Surrogate-model predictions

According to ML-r2SCAN+rVV10, Fm-3m Co2FeAl(111) on I4/m Nb5Se4(100) has a work of separation of 2.37 J/m^2.
According to ML-r2SCAN+rVV10, P63mc Ru7B3(10-10) on Cmcm CaPtO3(010) (remark: this method failed a lab check: work of separation) has a work of separation of 2.7 J/m^2.
At the ML-r2SCAN+rVV10 level, Fm-3m CdO(100) on P-4m2 InGaAs2(112) [zincblende (110)] shows a work of separation of 0.7 J/m^2.
At the ML-r2SCAN+rVV10 level, Al(100) covered by TmTl(100) shows a work of separation of 2.28 J/m^2.
At the ML-r2SCAN+rVV10 level, Pd2Ge(11-21) covered by TiRu(110) shows a work of separation of 3.76 J/m^2.
At the ML-r2SCAN+rVV10 level, Ce(001) on top of niobium monoxide-structured NbO(110) (remark: this method has passed no lab check, and failed one on pairs that react) shows a work of separation of 3.38 J/m^2.
At the ML-r2SCAN+rVV10 level, Hf2N2S(0001) covered by NiSi(111) (remark: this method failed a lab check: work of separation) shows a work of separation of 1.98 J/m^2.
At the ML-r2SCAN+rVV10 level, Zr3GeO8(001) covered by CdP2(010) shows a work of separation of 0.64 J/m^2.